Estimates from a network trained on simulations:

Crystal; Space group; Method; ΔHf [eV/atom]
In4Li3RbS8; No. 166; ML-HSE06 hybrid DFT; -1.0
GaAl4N5; Cc; ML-r2SCAN meta-GGA; -1.4
Ti3Zr12AuPb16O48; No. 1; ML-HSE06 hybrid DFT; -2.4
CaVO; No. 64; ML-r2SCAN meta-GGA; -1.9
Sr8Al; Pbcm; ML-r2SCAN meta-GGA; 0.0
AlHg2SbO5; No. 139; ML-r2SCAN meta-GGA; -1.5
Mn9Zn3O16; No. 5; ML-r2SCAN+U; -2.0
SrBa2B2S6; No. 12; ML-r2SCAN+rVV10; -1.6
Sr6TeS4; No. 63; ML-r2SCAN+rVV10; -2.1
Cd4SnGe2ZrAs8; No. 81; ML-r2SCAN+rVV10; -0.2
MgNd2S4; No. 227; ML-DFT (PBEsol); -1.9
Y2Si6PdAu15; No. 6; ML-r2SCAN meta-GGA; -0.3